# Neural-network predictions for materials that may not exist

With ML-r2SCAN+rVV10, we obtain for bilayer As2SeS2 (remark: this method failed a lab check) a work of adhesion (W_ad) of 0.294 J/m^2. With ML-r2SCAN+rVV10, we obtain for a two-layer LaPS₄ slab (remark: this method failed a lab check) a work of adhesion (W_ad) of 0.241 J/m^2. Calculations on a two-layer Nb₄Co₂PdS₁₂ slab with ML-r2SCAN+rVV10 (remark: this method failed a lab check) yield a work of adhesion (W_ad) of 0.348 J/m^2. Calculations on bilayer NiSiTe3 with ML-r2SCAN+rVV10 (remark: this method failed a lab check) yield a work of adhesion (W_ad) of 0.319 J/m^2. Calculations on a two-layer Sr₂Al₂Se₅ slab with ML-r2SCAN+rVV10 (remark: this method failed a lab check) yield a work of adhesion (W_ad) of 0.270 J/m^2. With ML-r2SCAN+rVV10, we obtain for a two-layer Pt₂TlSe₃ slab (remark: this method failed a lab check) a work of adhesion (W_ad) of 0.478 J/m^2. Calculations on a two-layer CaCl₂(H₂O)₂ slab with ML-r2SCAN+rVV10 (remark: this method failed a lab check) yield a work of adhesion (W_ad) of 0.410 J/m^2. With ML-r2SCAN+rVV10, we obtain for a two-layer MnCuTe₄ slab (remark: this method failed a lab check) a work of adhesion (W_ad) of 0.453 J/m^2. Calculations on 2L 1T-TaSe₂ with ML-r2SCAN+rVV10 (remark: this method failed a lab check) yield a work of adhesion (W_ad) of 0.359 J/m^2. Calculations on bilayer CdAlTe4 with ML-r2SCAN+rVV10 (remark: this method failed a lab check) yield a work of adhesion (W_ad) of 0.301 J/m^2. Calculations on a two-layer Ni₃Te₄ slab with ML-r2SCAN+rVV10 (remark: this method failed a lab check) yield a work of adhesion (W_ad) of 0.600 J/m^2. Calculations on bilayer Nb3Cl8 with ML-r2SCAN+rVV10 (remark: this method failed a lab check) yield a work of adhesion (W_ad) of 0.232 J/m^2. Calculations on a two-layer FeCl₂ slab with ML-r2SCAN+rVV10 (remark: this method failed a lab check) yield a work of adhesion (W_ad) of 0.207 J/m^2. Calculations on a two-layer MnBi₂Te₄ slab with ML-r2SCAN+rVV10 (remark: this method failed a lab check) yield a work of adhesion (W_ad) of 0.301 J/m^2. Calculations on bilayer phosphorus with ML-r2SCAN+rVV10 (remark: this method failed a lab check) yield a work of adhesion (W_ad) of 0.374 J/m^2. Calculations on bilayer Sb2S2O with ML-r2SCAN+rVV10 (remark: this method failed a lab check) yield a work of adhesion (W_ad) of 0.352 J/m^2. Calculations on a two-layer HfVS₄ slab with ML-r2SCAN+rVV10 (remark: this method failed a lab check) yield a work of adhesion (W_ad) of 0.314 J/m^2. With ML-r2SCAN+rVV10, we obtain for the CaIn₂Se₄ homobilayer (parent space group 160) (remark: this method failed a lab check) a work of adhesion (W_ad) of 0.264 J/m^2. With ML-r2SCAN+rVV10, we obtain for a two-layer Bi₂Se₃ slab (remark: this method failed a lab check) a work of adhesion (W_ad) of 0.287 J/m^2. Calculations on bilayer MnSe with ML-r2SCAN+rVV10 (remark: this method failed a lab check) yield a work of adhesion (W_ad) of 0.350 J/m^2. Calculations on bilayer Bi2Te2S with ML-r2SCAN+rVV10 (remark: this method failed a lab check) yield a work of adhesion (W_ad) of 0.289 J/m^2. Calculations on bilayer VF4 with ML-r2SCAN+rVV10 (remark: this method failed a lab check) yield a work of adhesion (W_ad) of 0.268 J/m^2. With ML-r2SCAN+rVV10, we obtain for a two-layer CrOCl slab (remark: this method failed a lab check) a work of adhesion (W_ad) of 0.238 J/m^2. With ML-r2SCAN+rVV10, we obtain for a two-layer Nb₂PTe₂ slab (remark: this method failed a lab check) a work of adhesion (W_ad) of 0.386 J/m^2. With ML-r2SCAN+rVV10, we obtain for a two-layer Ca₂CuO₂Cl₂ slab (remark: this method failed a lab check) a work of adhesion (W_ad) of 0.308 J/m^2. Calculations on bilayer VBr2 with ML-r2SCAN+rVV10 (remark: this method failed a lab check) yield a work of adhesion (W_ad) of 0.205 J/m^2. Calculations on a two-layer Zr₅P₂Te₄ slab with ML-r2SCAN+rVV10 (remark: this method failed a lab check) yield a work of adhesion (W_ad) of 0.381 J/m^2. Calculations on a two-layer La₂PBr₂ slab with ML-r2SCAN+rVV10 (remark: this method failed a lab check) yield a work of adhesion (W_ad) of 0.203 J/m^2. With ML-r2SCAN+rVV10, we obtain for a two-layer TeO₃ slab (remark: this method failed a lab check) a work of adhesion (W_ad) of 0.486 J/m^2. With ML-r2SCAN+rVV10, we obtain for a two-layer MnAl₂Te₄ slab (remark: this method failed a lab check) a work of adhesion (W_ad) of 0.241 J/m^2. Calculations on a two-layer Al₂Ge₄O₁₁ slab with ML-r2SCAN+rVV10 (remark: this method failed a lab check) yield a work of adhesion (W_ad) of 0.335 J/m^2. Calculations on a two-layer Sb₂AsS₂ slab with ML-r2SCAN+rVV10 (remark: this method failed a lab check) yield a work of adhesion (W_ad) of 0.388 J/m^2.